Estimates for ideal, clean interfaces

We ran ML-r2SCAN+rVV10 on I4/mcm Zr2Ni(211) on C2/m NbSb2(001) and found that its work of separation is 3.19 J m-2.